Calculated results with some random noise added

formula & case & theory & binding energy of the complex for Fermi level in the middle of the gap (> 0 is attractive) [eV] \\
\hline
α-SnO & N–N complex ($\mathrm{N_{O}}$–$\mathrm{N_{O}}$) & approximate HSE06 & -0.13 \\